Machine-learning estimates for possibly hypothetical materials.

## Ca(111) bonded to SiO2(001) (α-cristobalite structure)
ML-r2SCAN+rVV10 results
remark: this method failed a lab check
work of separation W_sep: 2.65 J/m^2

## CuZn(110) on ZnWO4(010) (wolframite structure)
ML-r2SCAN+rVV10 results
remark: this method failed a lab check
work of separation W_sep: 0.68 J/m^2

## Pt(111) bonded to ZrC(001) (rock salt type)
ML-r2SCAN+rVV10 results
remark: this method failed a lab check
work of separation W_sep: 3.45 J/m^2

## NiAl(110) on TiSi-ended Ti5Si3(0001) (Mn5Si3 structure)
ML-r2SCAN+rVV10 results
remark: this method failed a lab check
work of separation W_sep: 3.01 J/m^2

## Ir(001) bonded to TaSi2(11−21) (C40 type)
ML-r2SCAN+rVV10 results
remark: this method failed a lab check
work of separation W_sep: 5.46 J/m^2

## AgMg(110) bonded to Ga2O3(010) (β-gallia structure)
ML-r2SCAN+rVV10 results
remark: this method failed a lab check
work of separation W_sep: 2.05 J/m^2

## Zr(0001) on TaN(110) (rock salt structure)
ML-r2SCAN+rVV10 results
remark: this method failed a lab check
work of separation W_sep: 4.44 J/m^2

## Al3Sc(111) bonded to MoB2(10−14) (rhombohedral MoB2 type)
ML-r2SCAN+rVV10 results
remark: this method failed a lab check
work of separation W_sep: 3.00 J/m^2

## CuAu(101) bonded to AlF3(01−12) (rhombohedral trifluoride type)
ML-r2SCAN+rVV10 results
remark: this method failed a lab check
work of separation W_sep: 0.38 J/m^2

## Be(0001) bonded to MgB2(10−11) (aluminium diboride type)
ML-r2SCAN+rVV10 results
remark: this method failed a lab check
work of separation W_sep: 2.65 J/m^2

## Na(110) bonded to TeO2(101) (paratellurite type)
ML-r2SCAN+rVV10 results
remark: this method failed a lab check
work of separation W_sep: 1.52 J/m^2

## Nb(110) bonded to La2SiO5(100) (X1 oxyorthosilicate type)
ML-r2SCAN+rVV10 results
remark: this method failed a lab check
work of separation W_sep: 1.38 J/m^2

## Bi(0001) bonded to WO2(100) (tugarinovite type)
ML-r2SCAN+rVV10 results
remark: this method failed a lab check
work of separation W_sep: 0.60 J/m^2

## Pd(001) bonded to Ca-terminated CaZrO3(010) (orthorhombic perovskite type)
ML-r2SCAN+rVV10 results
remark: this method failed a lab check
work of separation W_sep: 1.33 J/m^2

## Ir(111) bonded to TaN-terminated Ta2N(−12−11) (ε-Fe2N type)
ML-r2SCAN+rVV10 results
remark: this method failed a lab check
work of separation W_sep: 5.29 J/m^2

## TiN(001) bonded to Sc-terminated ScB2(0001) (aluminium diboride type)
ML-r2SCAN+rVV10 results
remark: this method failed a lab check
work of separation W_sep: 2.27 J/m^2

## Zn(0001) bonded to Al2O3(0001) (corundum structure)
ML-r2SCAN+rVV10 results
remark: this method failed a lab check
work of separation W_sep: 0.78 J/m^2

## Re(0001) bonded to In2O3(01−12) (corundum structure)
ML-r2SCAN+rVV10 results
remark: this method failed a lab check
work of separation W_sep: 2.34 J/m^2

## Al(001) bonded to Mo-terminated Mo3Si(110) (A15 type)
ML-r2SCAN+rVV10 results
remark: this method failed a lab check
work of separation W_sep: 4.00 J/m^2

## TiAl(101) bonded to PbO(001) (litharge type)
ML-r2SCAN+rVV10 results
remark: this method failed a lab check
work of separation W_sep: 0.65 J/m^2

## Pt3Sn(111) bonded to TiN(001) (rock salt type)
ML-r2SCAN+rVV10 results
remark: this method failed a lab check
work of separation W_sep: 2.15 J/m^2

## Na(110) on WO3(010) (monoclinic tungsten trioxide structure)
ML-r2SCAN+rVV10 results
remark: this method failed a lab check
work of separation W_sep: 1.81 J/m^2

## Co(0001) on RhSi(001) (FeSi structure)
ML-r2SCAN+rVV10 results
remark: this method failed a lab check
work of separation W_sep: 3.57 J/m^2

## Pb(111) bonded to WSi2(001) (molybdenum disilicide type)
ML-r2SCAN+rVV10 results
remark: this method failed a lab check
work of separation W_sep: 1.46 J/m^2